PdMo on amorphous ZrO2 by ML-r²SCAN (remark: a learned potential made the glass) → unrelaxed work of separation 1.84 J m-2